ML estimates for real and hypothetical materials (not simulated directly):

ML-r2SCAN on a learned potential's paths predicts that tin diffusion via vacancies in SnY [Cmcm] (path: the easiest) has a migration energy of 0.62 eV.

ML-r2SCAN on a learned potential's paths gives Cd migration by the interstitial mechanism in CdP4 [P21/c] (charge: 2, path: the easiest) a migration energy of 0.43 eV.

ML-r2SCAN+rVV10 on a learned potential's paths gives Se migration by the interstitial mechanism in Sc2ZrSe [Cmcm] (path: the easiest) a migration energy of 1.48 eV.

ML-r2SCAN+rVV10 on a learned potential's paths gives Ba migration by the interstitial mechanism in Ba3SiO [Pnma] (charge: 2, path: the easiest) a migration energy of 0.07 eV.

ML-r2SCAN+rVV10 on a learned potential's paths predicts that indium hopping between interstitial positions in Bi5In5La2 [C2/m] (path: the easiest) has a migration energy of 0.25 eV.

ML-r2SCAN on a learned potential's paths predicts that La migration by the interstitial mechanism in La3Ag2Mg [Cmmm] (path: the easiest) has a migration energy of 0.24 eV.

ML-r2SCAN+rVV10 on a learned potential's paths gives Ti migration by the interstitial mechanism in TiNb2P [Cmcm] (path: the easiest) a migration energy of 0.55 eV.

ML-HSE06 on a learned potential's paths gives scandium diffusion via vacancies in MoSc2S6 [P21/c] (ion charge: 3, path: the easiest) a migration energy of 1.02 eV.

ML-HSE06 on a learned potential's paths gives barium diffusion via vacancies in TiZr3Ba4O12 [I4mm] (ion charge: 2, path: the easiest) a migration energy of 4.04 eV.

ML-HSE06 on a learned potential's paths predicts that oxygen diffusion via vacancies in C20H14O4 [P-1] (ion charge: -2, path: the easiest) has a migration energy of 1.11 eV.

ML-r2SCAN+U on a learned potential's paths gives O migration by the interstitial mechanism in K2NiPt3O6 [R-3m] (path: the easiest) a migration energy of 1.29 eV.

ML-r2SCAN on a learned potential's paths gives palladium diffusion via vacancies in Pd3Ni [P4/mmm] (path: the easiest) a migration energy of 0.83 eV.

ML-HSE06 on a learned potential's paths gives chromium diffusion via vacancies in Cr2PbBaO5 [P4/nmm] (ion charge: 1, path: the easiest) a migration energy of 2.90 eV.

ML-HSE06 on a learned potential's paths gives germanium diffusion via vacancies in ZnNa2Ge2S6 [Cc] (ion charge: 1, path: the easiest) a migration energy of 0.90 eV.

ML-r2SCAN on a learned potential's paths gives copper diffusion via vacancies in enargite-type copper selenophosphate (ion charge: 1, path: the easiest) a migration energy of 0.70 eV.

ML-HSE06 on a learned potential's paths predicts that silicon diffusion via vacancies in SiS2 (silicon(IV) sulfide) [Ibam] (ion charge: 2, path: the easiest) has a migration energy of 1.05 eV.